Neural-network predictions for real and hypothetical materials (not simulated directly).

formula; theory; free energy of grain boundary segregation [eV]
Rh-doped Al at 450 K; ML-r²SCAN; -0.5